Properties predicted by machine learning for materials that may not exist (not simulated directly):

When orthorhombic ThSc2(010) (space group Immm) is calculated with ML-r2SCAN, the work function is 3.4 eV.
We ran ML-PBEsol on hexagonal Ta3Li2O6(0001) (space group P63/mcm) and found that its work function is 2.1 eV.